Machine-learning estimates for materials that may not exist (not first-principles results).

Q: What does ML-DFT-r2SCAN give for Rb<sub>2</sub>CdSn [Cmcm, No. 63]?
A: The m<sub>e</sub>* is 0.56 mₑ.

Q: What does ML-DFT-HSE06 give for the (112) surface of HoSb2N4Br [P4/mmm] (from the bulk band edges) (remark: 4f levels left out)?
A: The valence band maximum below the vacuum level is 5.77 eV.

Task: estimate the ML-r2SCAN+rVV10 result for C<sub>12</sub>H<sub>14</sub>IN<sub>5</sub>O<sub>4</sub> [P-1, No. 2].
Answer: m<sub>e</sub>* 8.3 mₑ

Task: estimate the ML-r2SCAN+rVV10 result for the (10-10) face of Hf<sub>4</sub>B<sub>2</sub>Te [P6<sub>3</sub>/mmc, No. 194].
Answer: WF 3.96 eV

Task: estimate the ML-r2SCAN+rVV10 result for ZrH<sub>2</sub>(101)/MnO(100) (remark: this method failed a lab check).
Answer: W<sub>sep</sub> 1.46 J/m^2

Task: estimate the ML-DFT-r2SCAN result for SrAs2Ge2 [P4/nmm].
Answer: enthalpy of formation -0.43 eV atom⁻¹

Task: estimate the ML-DFT-r2SCAN result for the (102) face of F<sub>3</sub>Si [P4/mmm, No. 123].
Answer: E<sub>surf</sub> 0.15 J/m^2

Q: What does ML-r2SCAN+rVV10 give for a film of Ti(0001) on rutile-type IrO<sub>2</sub>(100) (remark: this method failed a lab check)?
A: The W<sub>sep</sub> is 6.43 J/m^2.

Task: estimate the ML-DFT-r2SCAN result for Ge at infinite dilution in α-chromium.
Answer: solution enthalpy referenced to the pure solute element 0.01 eV

Q: What does ML-DFT-r2SCAN give for Mg<sub>3</sub>Zn<sub>6</sub>Hg<sub>3</sub>Se<sub>8</sub>S<sub>4</sub> [P-1, No. 2]?
A: The average LTC at room temperature excluding isotope scattering, from r2SCAN Boltzmann transport calculations is 1.38 W/(m K).

Q: What does ML-DFT-r2SCAN give for Sc<sub>5</sub>Ni<sub>2</sub>Re [I4/mcm, No. 140]?
A: The estimated energy band gap is 0.00 eV.

Q: What does ML-DFT-r2SCAN give for TbLu<sub>3</sub>GaFe<sub>4</sub>Si<sub>13</sub> [C2, No. 5]?
A: The plasma frequency is 1.71 eV.

Task: estimate the ML-DFT-r2SCAN result for non-crystalline W–Ge–S (11 at.% W, 30 at.% Ge and 59 at.% S) (remark: a learned potential made the glass).
Answer: zero-frequency dielectric constant 9.8

Task: estimate the ML-DFT-r2SCAN result for PtSi<sub>3</sub> on top of a-SiO<sub>2</sub> (remark: a learned potential made the glass; this method failed a lab check).
Answer: effective gate work function φ<sub>m</sub>,eff 4.22 eV

Q: What does ML-DFT-r2SCAN give for KCo<sub>26</sub>Ni [P-3, No. 147]?
A: The shear modulus G is 51 GPa.

Task: estimate the ML-PBEsol + spin-orbit coupling result for CaNiPb [P-62m].
Answer: resistivity ρ at 300 K 47 μΩ-cm

Task: estimate the ML-DFT-r2SCAN result for non-crystalline Co–Fe–Ge–P (28 at.% Co, 16 at.% Fe, 26 at.% Ge and 30 at.% P) (remark: a learned potential made the glass).
Answer: material density 6.57 g/cm³

Task: estimate the ML-r2SCAN+rVV10 with HSE06 band edges result for monolayer BiOI on Zn(10-10) (remark: this method failed a lab check).
Answer: Φ<sub>Bn</sub> -0.32 eV

Q: What does ML-DFT-r2SCAN give for HfZrTe2W2O16 [Pnma]?
A: The enthalpy of formation is -2.18 eV atom⁻¹.

Q: What does ML-r2SCAN with HSE06's shift give for non-crystalline WZnGeO<sub>x</sub> (W:Zn:Ge = 45:32:23) (remark: a learned potential made the glass; this method failed a lab check)?
A: The estimated Tauc gap is 4.28 eV.

Q: What does ML-r2SCAN+rVV10 give for double-layer Pd<sub>3</sub>PbTe<sub>6</sub> (remark: this method failed a lab check)?
A: The work of separation W<sub>sep</sub> is 0.581 J/m^2.

Q: What does ML-r2SCAN with HSE06 band edges give for the point defect Tc<sub>Cs</sub> in Cs<sub>3</sub>TcN<sub>3</sub> [C2/m, No. 12] (in the growth regime where the defect forms most readily) (remark: further charges may be stable)?
A: The midgap formation energy is 3.73 eV.

Q: What does ML-r2SCAN+rVV10 give for non-crystalline Ta–Ge–Se (34 at.% Ta, 53 at.% Ge and 13 at.% Se) (remark: a learned potential made the glass)?
A: The E<sub>form</sub> is -0.11 eV atom⁻¹.

Q: What does ML-DFT-r2SCAN give for the (11-20) face of FeNi<sub>5</sub>Ge<sub>3</sub> [P6<sub>3</sub>/mcm, No. 193]?
A: The WF is 4.77 eV.

Q: What does ML-DFT-r2SCAN give for RbAl<sub>2</sub>HgO<sub>4</sub>F [P-1, No. 2]?
A: The static dielectric constant ε<sub>0</sub> is 7.0.

Q: What does ML-DFT-HSE06 give for BaPbF4 [P4/mmm]?
A: The estimated energy band gap is 5.51 eV.

Q: What does ML-DFT-r2SCAN give for Tl<sub>2</sub>Sn<sub>2</sub>S<sub>5</sub> [C2/c, No. 15]?
A: The ε<sub>∞</sub> (r2SCAN) is 7.21.

Q: What does ML-DFT-r2SCAN give for Ta2In2GaZn2 [Cc]?
A: The plasma frequency is 3.46 eV.

Q: What does ML-r2SCAN+rVV10 give for I-4 Ni3P(110) on I4/mmm Ba2ZrO4(001) (remark: this method failed a lab check)?
A: The W<sub>sep</sub> is 1.15 J/m^2.

Q: What does ML-DFT-r2SCAN give for the (0001) face of Ca<sub>2</sub>Fe [R-3m, No. 166]?
A: The WF is 2.89 eV.

Q: What does ML-r2SCAN and r2SCAN+rVV10 give for TlAgCd<sub>2</sub>S<sub>4</sub> [P222<sub>1</sub>, No. 17]?
A: The ε<sub>inf</sub> is 7.31.

Q: What does ML-DFT-r2SCAN give for Ir<sub>3</sub>Hf on top of a-HfSiO<sub>4</sub> (remark: a learned potential made the glass)?
A: The rigid work of separation is 1.77 J/m^2.